Rough figures, taken from calculations and perturbed at random

The (Al_Zn + V_Zn) complex in IGZO (InGaZnO₄) (P2/m, monoclinic) (long-range-ordered alloy) was studied in approximate hybrid DFT (HSE06), where its binding energy Eb (Al_Zn⁺ + V_Zn²⁻ -> (Al_Zn–V_Zn)⁻, energy cost of separating the pair) equals 1.44 eV.
Within approximate hybrid DFT (HSE06), the (Mg_B + N_B) complex in hexagonal boron nitride is found to have a binding energy Eb (Mg_B⁰ + N_B⁺ -> (Mg_B–N_B)⁺, energy cost of separating the pair) of 2.09 eV.
Within approximate hybrid DFT (HSE06), the (Mg_Si + Naᵢ) complex in α-quartz silica (P3₂21, trigonal) (remark: the host may rearrange around Mg_Si(0)) is found to have a binding energy Eb (neutral pair from neutral constituents, energy cost of separating the pair) of 7.26 eV.
Si on Hf's site next to W on Hf's site in monoclinic HfO2 (P21/c) was studied in approximate hybrid DFT (HSE06), where its binding energy Eb (neutral pair from neutral constituents, energy cost of separating the pair) equals -0.02 eV.
The (S_C + Oᵢ) complex in 4H-silicon carbide was studied in approximate hybrid DFT (HSE06), where its binding energy Eb (S_C²⁺ + Oᵢ²⁻ -> (S_C–Oᵢ)⁰, energy cost of separating the pair) equals 1.84 eV.
N migration by the vacancy mechanism in Ge (Fd-3m) (diamond-cubic, on Ge's site, paired with a vacancy of Ge, charge -1) was studied in approximate DFT (r2SCAN) (remark: At the lowest form or the saddle a carrier is only weakly bound, and spreads over much of the supercell), where its migration barrier for 3D percolation equals 2.07 eV.
The (Zn_In + V_P) complex in cubic indium phosphide (F4̄3m, cubic) was studied in approximate hybrid DFT (HSE06), where its (2+/0) level's depth below the conduction band minimum equals 1.18 eV.
The (Al_Si + Si_Hf) complex in hafnon (hafnium silicate) was studied in approximate hybrid DFT (HSE06) (remark: Al_Si–Si_Hf can rearrange into a lower defect), where its (-/2-) level relative to the valence band maximum equals 5 eV.
Al hopping between interstitial positions in STO (SrTiO₃) (I4/mcm, tetragonal) (tetragonal, charge state +3) was studied in approximate hybrid DFT (HSE06), where its migration barrier for 3D percolation equals 0.04 eV.
Cu hopping between interstitial positions in gallium(III) oxide (Ga₂O₃) (C2/m, monoclinic) (β-phase, charge state +2, unpaired electrons: 1) was studied in approximate DFT (r2SCAN), where its energy barrier for migration along [0 1 0] equals 0.05 eV.
Ga on Zr's site next to Ti on Zr's site in monoclinic ZrO2 (P21/c) was studied in approximate hybrid DFT (HSE06), where its acceptor ionization energy (0/-) equals 1 eV.
Within approximate DFT (r2SCAN), Sb migration by the interstitial mechanism in WSe2 (P63/mmc) (bulk 2H, charge 0, unpaired electrons: 1) (remark: r2SCAN's barrier changed by -0.13 eV from the smaller supercell to the larger, so it may not be converged in the cell's size) is found to have an Em in the (0 0 1) plane of 0.08 eV.
Hf on Al's site next to Mg on Al's site in rhombohedral LaAlO3 (R-3c) was studied in approximate hybrid DFT (HSE06), where its binding energy Eb (neutral pair from neutral constituents, energy cost of separating the pair) equals 4.88 eV.
Within approximate hybrid DFT (HSE06), the (Be_Al + V_N) complex in wurtzite aluminum nitride (P6₃mc, hexagonal) is found to have a binding energy Eb (Be_Al⁰ + V_N²⁺ -> (Be_Al–V_N)²⁺, energy cost of separating the pair) of 2.7 eV.
Within approximate DFT (r2SCAN), C migration by the interstitial mechanism in AlAs (F-43m) (zinc-blende, charge 0, unpaired electrons: 2) (remark: The search reached its limit of time before it had tried every likely hop, so a lower path is likelier than usual; If the spin changes on the way, to 0 unpaired electrons, the barrier in r2SCAN could be as low as 0.93 eV; If the spin changes on the way, to 0 unpaired electrons, the barrier in HSE06 could be as low as 0.80 eV) is found to have a migration barrier for 3D percolation of 1.2 eV.
The (Al_Si + V_N) complex in beta-silicon nitride was studied in approximate hybrid DFT (HSE06), where its binding energy Eb (Al_Si⁻ + V_N³⁺ -> (Al_Si–V_N)²⁺, energy cost of separating the pair) equals 2.08 eV.
Within approximate DFT (r2SCAN), Mg migration by the vacancy mechanism in Rh (Fm-3m) (fcc, on Rh's site, paired with a vacancy of Rh) is found to have a migration barrier for 3D percolation of 2.36 eV.
Within approximate hybrid DFT (HSE06), the (Ga_Al + Hf_Al) complex in theta-aluminum oxide (C2/m, monoclinic) is found to have a binding energy Eb (Ga_Al⁰ + Hf_Al⁺ -> (Ga_Al–Hf_Al)⁺, energy cost of separating the pair) of 0.04 eV.
The (Cd_Ga + Cd_Ga) complex in wurtzite gallium nitride was studied in approximate hybrid DFT (HSE06), where its acceptor ionization energy (0/-) equals 1.08 eV.
Within approximate DFT (r2SCAN), As hopping between interstitial positions in tin dioxide (SnO₂) (P4₂/mnm, tetragonal) (rutile, charge state +3) (remark: r2SCAN's barrier changed by -0.36 eV from the smaller supercell to the larger, so it may not be converged in the cell's size) is found to have a migration barrier for 3D percolation of 2.1 eV.
The S–vacancy pair moving on the O sublattice in tin monoxide (SnO) (P4/nmm, tetragonal) (tetragonal, charge state 0) was studied in approximate DFT (r2SCAN) (remark: The lowest form's or the saddle's largest moves, in the smaller cell and then in HSE06, add up to over 0.8 Å, so HSE06's value is less sure), where its Em in the (0 0 1) plane equals 1.54 eV.
Within approximate hybrid DFT (HSE06), the (F_O + La_Zr) complex in HZO (HfZrO₄) (Pc, monoclinic) (long-range-ordered alloy) is found to have a binding energy Eb (EF at midgap, energy cost of separating the pair) of 0.53 eV.
Within approximate DFT (r2SCAN), Ta hopping between interstitial positions in lanthana (La₂O₃) (P3̄m1, trigonal) (hexagonal, charge state +2, unpaired electrons: 3) is found to have an Em in the (0 0 1) plane of 1.9 eV.
Within approximate hybrid DFT (HSE06), interstitial F next to interstitial O in zinc-blende SiGe (F-43m) (an ordered alloy) (remark: F_i can rearrange into a lower defect) is found to have a binding energy Eb (EF at the CBM, energy cost of separating the pair) of 0.8 eV.
Within approximate hybrid DFT (HSE06), the (Ga_As + N_As) complex in zinc-blende gallium arsenide (F4̄3m, cubic) is found to have a (-/2-) level relative to the valence band maximum of 1.12 eV.
The (Cu_Zn + V_Zn) complex in zincite (zinc oxide) was studied in approximate hybrid DFT (HSE06), where its binding energy Eb (Cu_Zn⁰ + V_Zn⁰ -> (Cu_Zn–V_Zn)⁰, energy cost of separating the pair) equals 0.23 eV.
The (F_O + Fᵢ) complex in bixbyite indium(III) oxide (Ia3̄, cubic) was studied in approximate hybrid DFT (HSE06), where its (+/0) level relative to the valence band maximum equals 0.7 eV.
The As–vacancy pair moving on the P sublattice in gallium phosphide (GaP) (F4̄3m, cubic) (zinc-blende, charge state -1) was studied in approximate hybrid DFT (HSE06), where its migration barrier for 3D percolation equals 2.96 eV.
Within approximate hybrid DFT (HSE06), the (Mg_C + V_C) complex in cubic diamond (carbon) is found to have a donor ionization energy (+/0) of 5.2 eV.